Surrogate-model predictions

At the ML-predicted HSE06 level, the Na–Be complex (Na(Mg)–Be(Mg)) in rock salt magnesium oxide (remark: shallow levels aren't counted) shows a transition level below conduction band (0/-1) of 5.57 eV.